Neutral Vac_S in orthorhombic calcium zirconium sulfide Ca₂ZrS₄ (Pbam) (S-rich) was studied in ML-DFT-r2SCAN, where its formation energy equals 4.00 eV.